A fitted model's guesses for possibly hypothetical materials (not simulated directly):

1. SnIn2CdAg2(01-15) (R3m, rhombohedral): an ML model of the study of adsorption in HSE06 (starting from r²SCAN's structures) HSE06 adsorption energy of H 0.33 eV
2. Ru4Li5(0001) (P-3m1, trigonal): ML-RPBE ΔE_OH* (RPBE) -1.58 eV